{"compound": "La0.8Nb0.2O1.7/monolayer WS2 interface", "method": "ML-r²SCAN with hybrid band edges", "remark": "a learned potential made the glass; this method failed a lab check", "conduction band offset (La0.8Nb0.2O1.7 relative to WS2) [eV]": 3.09}